Estimated by a model fitted to DFT

At the surrogate HSE06 level, the S_C–F_C complex in 4H-silicon carbide (remark: shallow levels aren't counted) shows a transition level ε(+3/+2) measured from the VBM of 1.85 eV.

According to estimated HSE06, the Cr_i–Ta_Sn complex in tetragonal tin monoxide (remark: shallow levels aren't counted) has a transition level ε(+3/+2) measured from the VBM of 0.19 eV.

At the ML-estimated HSE06 level, the H_i–I_O complex in ordered Hf0.5Zr0.5O2 [Pc] (an ordered alloy) (remark: shallow levels aren't counted) shows a transition level ε(+2/0) measured from the VBM of 3.72 eV.

At the surrogate HSE06 level, the Mo_Ga–Al_Ga complex in monoclinic gallium(III) oxide (remark: shallow levels aren't counted) shows a transition level ε(+1/0) measured from the VBM of 3.13 eV.

At the surrogate HSE06 level, Ca on F's site next to Si on F's site in CaF2 [Fm-3m] (remark: shallow levels aren't counted) shows a transition level ε(+8/+6) measured from the VBM of 2.98 eV.

At the ML-HSE06 level, P on Ge's site next to interstitial K in zinc-blende SiGe [F-43m] (an ordered alloy) (remark: shallow levels aren't counted) shows a transition level ε(+2/0) measured from the VBM of 0.79 eV.

According to surrogate HSE06, the Y_Ga–Be_Ga complex in wurtzite gallium nitride (remark: shallow levels aren't counted) has a transition level ε(0/-1) measured from the VBM of 0.57 eV.

At the surrogate HSE06 level, a vacancy of Y next to interstitial Cl in cubic Y2O3 [Ia-3] (remark: shallow levels aren't counted) shows a transition level ε(0/-1) measured from the VBM of 1.57 eV.

At the ML-predicted HSE06 level, the S_P–Ga_P complex in zinc-blende indium phosphide [F-43m] (remark: shallow levels aren't counted) shows a transition level ε(+1/0) measured from the VBM of 0.59 eV.

At the ML-estimated HSE06 level, a copper interstitial defect complexed with vanadium at a substitutional site in cubic diamond (carbon) (remark: shallow levels aren't counted) shows a transition level ε(0/-1) measured from the VBM of 4.56 eV.

At the ML-predicted HSE06 level, the Zn_Sc–P_Sc complex in cubic scandia [Ia-3] (remark: shallow levels aren't counted) shows a transition level ε(-3/-5) measured from the VBM of 5.67 eV.

At the surrogate HSE06 level, the Hf_Zn–C_O complex in B4 zinc oxide (remark: shallow levels aren't counted) shows a transition level ε(+4/+2) measured from the VBM of 0.04 eV.

According to estimated HSE06, the Be_i–Ba_Hf complex in hafnia [Pca21] (remark: shallow levels aren't counted) has a transition level ε(-2/-4) measured from the VBM of 5.72 eV.

According to ML-HSE06, the Na_Ge–F_O complex in quartz-type germania (remark: shallow levels aren't counted) has a transition level ε(0/-1) measured from the VBM of 2.28 eV.

According to ML-estimated HSE06, the O_i–Ti_Al complex in wurtzite aluminum nitride (remark: shallow levels aren't counted) has a transition level ε(+1/-1) measured from the VBM of 2.35 eV.

At the ML-estimated HSE06 level, the La_Ti–Al_Ti complex in anatase titanium dioxide (remark: shallow levels aren't counted) shows a transition level ε(-1/-2) measured from the VBM of 1.35 eV.

At the surrogate HSE06 level, the Cu_i–Ga_La complex in hexagonal lanthana [P-3m1] (remark: shallow levels aren't counted) shows a transition level ε(-1/-2) measured from the VBM of 4.98 eV.

According to ML-HSE06, the Li_i–Fe_i complex in beta-silicon nitride (remark: shallow levels aren't counted) has a transition level ε(+2/+1) measured from the VBM of 2.24 eV.

According to estimated HSE06, the Co_i–Ti_Zr complex in monoclinic zirconium dioxide (remark: shallow levels aren't counted) has a transition level ε(+4/+3) measured from the VBM of 0.03 eV.

According to estimated HSE06, Al on Si's site next to Zn on Si's site in diamond cubic Si [Fd-3m] (remark: shallow levels aren't counted) has a transition level ε(0/-1) measured from the VBM of 0.28 eV.

According to ML-HSE06, the Cu_i–Li_Be complex in wurtzite beryllium oxide [P63mc] (remark: shallow levels aren't counted) has a transition level ε(+2/+1) measured from the VBM of 0.71 eV.

According to ML-predicted HSE06, the Sr_Mo–F_S complex in 2H-molybdenum disulphide [P63/mmc] (remark: shallow levels aren't counted) has a transition level ε(+1/0) measured from the VBM of 0.05 eV.

At the ML-predicted HSE06 level, the Y_In–La_In complex in bixbyite indium(III) oxide [Ia-3] (remark: shallow levels aren't counted) shows a transition level ε(+1/0) measured from the VBM of 0.41 eV.

At the estimated HSE06 level, Mg on Al's site next to Sr on Al's site in zinc-blende AlAs [F-43m] (remark: shallow levels aren't counted) shows a transition level ε(+1/0) measured from the VBM of 0.01 eV.